Note: every value here is a machine-learned estimate of the named method's result; none was calculated or measured. Some random noise has been added.

For interstitial zinc located at the SiGe(001)/Hf (hcp) boundary (remark: an idealized interface), the surrogate DFT-r2SCAN interfacial segregation energy (energy at the preferred interface site, taking the semiconductor interior as zero) is -2.6 eV.
Entry for zirconium at an interstitial site located at the Si(111)/Pt2Ge boundary (remark: an idealized interface): surrogate DFT-r2SCAN dopant segregation energy (positive if the dopant prefers the semiconductor interior to every interface site) = -2.5 eV.
Surrogate DFT-r2SCAN interface segregation energy for the NbGe2/SiGe(110) interface with the vanadium interstitial (remark: an idealized interface): about -1.7 eV.
Going by surrogate DFT-r2SCAN, the segregation energy per atom (most stable interface position minus a position inside the semiconductor) for the boron-on-Si substitution at the LaZn4/Si(001) interface (remark: an idealized interface) should be -0.9 eV.
If surrogate DFT-r2SCAN is used for an interface between Ir2Si and Ge(001) containing substitutional arsenic on the Ge site (remark: an idealized interface), the resulting segregation energy per atom (most stable interface position minus a position inside the semiconductor) is -1.0 eV.
